| Formula | Symmetry | Theory | Remark | Result |
|---|---|---|---|---|
| Na0.5Ag0.5Ta0.5Nb0.5O3/LaAlO3 on LaAlO3(001) | - | an ML model of a dielectric-dependent hybrid with spin–orbit coupling | this method failed a lab check | electron barrier from the first layer into the second 2.1 eV |
| ScB12(111)/ScAl3(111) interface | - | ML-r2SCAN+rVV10 | this method failed a lab check | work of separation 4.5 J/m² |
| amorphous Ta0.46Si0.29Ti0.16Hf0.09O2.23 | - | ML-r2SCAN+rVV10 | a learned potential made the glass | formation energy -3.1 eV/atom |
| Ni7ScSb2 | I4/mmm | ML-DFT (r2SCAN) | - | formation energy -0.2 eV per atom |